At the ML-r2SCAN+rVV10 level, sodium calcium iridium chloride (NaCaIrCl<sub>6</sub>) [P-31c] shows a m<sub>e</sub>* of 6.4 mₑ.
According to ML-DFT-r2SCAN, potassium lithium nickel oxide (KLiNiO<sub>2</sub>) [C2/m] has a m<sub>e</sub>* of 7.4 mₑ.
At the ML-DFT-r2SCAN level, strontium manganese hydride (SrMnH<sub>9</sub>) [Cmcm] shows a m<sub>e</sub>* of 1.18 mₑ.
At the ML-r2SCAN+rVV10 level, K3NbTeS3 [P1] shows a m<sub>e</sub>* of 1.89 mₑ.